LaOF(100) covered by NbAu2(11-20) by ML-r2SCAN+rVV10 with HSE06 band edges (remark: this method failed a lab check) => p-type Schottky barrier height 3.8 eV
ScTeSe (C2/m) by ML-r2SCAN+rVV10 and r2SCAN => m_pol (holes) 0.4 mₑ
monoclinic LiGaSe2 (No. 15) by ML-r2SCAN and r2SCAN+rVV10 => refractive index 2.4
BaTi2SnO6 (Amm2) by ML-r²SCAN => maximum longitudinal piezoelectric strain coefficient 39 pC/N